Compound & Symmetry & Method & Hole effective mass m_h* [m₀] \\
\hline
AlO₈SnV₂ & P2₁ & ML-r2SCAN+U & 12.1 \\